Estimates from a network trained on simulations for materials that may not exist

tetragonal GeKNaS2 (I4mm, no. 107) by ML-hybrid DFT (HSE06) => predicted bandgap energy 2.21 eV